Estimates from a network trained on simulations for known or invented materials (not simulated directly)

Task: estimate the ML-r²SCAN shifted to the HSE06 gap result for Ce2MgAs2Se2 (space group C2/m).
Answer: birefringence at 589 nm 0.56

Task: estimate the ML-r2SCAN meta-GGA result for Sc2MgO4 (space group I41/amd).
Answer: isochoric specific heat at 298 K 0.737 J/(g K)